Predictions of a model fitted to DFT for real and hypothetical materials (not first-principles results).

According to ML-r2SCAN shifted to the HSE06 gap, Sr3La2(PO4)4 [P21/c] has a Abbe number of 77.

At the ML-r2SCAN+rVV10 shifted to the HSE06 gap level, Sn10H11InO3 [P21/m] shows a Abbe number of 6.4.

According to ML-r2SCAN+rVV10 shifted to the HSE06 gap, C4H4B8S2 [No. 14] has a Abbe number of 14.0.

At the ML-r2SCAN shifted to the HSE06 gap level, BaZrGeS4 [No. 11] shows a Abbe number of 8.2.

At the ML-r2SCAN+rVV10 shifted to the HSE06 gap level, Co2GeBr6 [No. 166] shows a Abbe number of 15.3.

According to ML-r2SCAN shifted to the HSE06 gap, KBiCd2F8 [No. 139] has a Abbe number of 48.6.

At the ML-r2SCAN+U shifted to the HSE06 gap level, BeMnF4 [Ama2] shows a Abbe number of 93.

At the ML-r2SCAN+rVV10 shifted to the HSE06 gap level, USe2Cl2 [No. 12] shows a Abbe number of 9.1.

According to ML-r2SCAN+rVV10 shifted to the HSE06 gap, C13H10FSnO4S [Pc] has a Abbe number of 15.5.

At the ML-r2SCAN+rVV10 shifted to the HSE06 gap level, InRbH2Cl8 [No. 2] shows a Abbe number of 34.3.

According to ML-r2SCAN shifted to the HSE06 gap with spin–orbit coupling, Hg5I2F8 [No. 160] has a Abbe number of 13.0.

At the ML-r2SCAN+U shifted to the HSE06 gap level, Ba2ZnCoO4 [P3121] shows a Abbe number of 22.4.

According to ML-r2SCAN+rVV10 shifted to the HSE06 gap, Tl2Sr3Cl8 [C2/m] has a Abbe number of 31.9.

According to ML-r2SCAN shifted to the HSE06 gap, TmOF [No. 166] has a Abbe number of 66.

At the ML-r2SCAN shifted to the HSE06 gap level, Tl3NaCr4O14 [P-1] shows a Abbe number of 10.3.

According to ML-r2SCAN+rVV10 shifted to the HSE06 gap, Si11H4Cu3NMo [P-1] has a Abbe number of 8.6.

According to ML-r2SCAN shifted to the HSE06 gap, Fr2KPF6 [No. 225] has a Abbe number of 42.4.

According to ML-r2SCAN+rVV10 shifted to the HSE06 gap, KTlPuCl6 [No. 163] has a Abbe number of 11.8.

According to ML-r2SCAN shifted to the HSE06 gap, Ba3As4O13 [P1] has a Abbe number of 53.6.

At the ML-r2SCAN shifted to the HSE06 gap level, FrH2SbO4 [Fdd2] shows a Abbe number of 45.4.

At the ML-r2SCAN+rVV10 shifted to the HSE06 gap level, BSF [R3m] shows a Abbe number of 31.2.

At the ML-r2SCAN shifted to the HSE06 gap level, ordered Ba0.5Ca0.5TiO3 [No. 63] shows a Abbe number of 20.4.

At the ML-r2SCAN shifted to the HSE06 gap level, RbIn3Cr2O8(OH)6 [No. 166] shows a Abbe number of 21.5.

At the ML-r2SCAN shifted to the HSE06 gap level, CaIn2F8 [No. 14] shows a Abbe number of 79.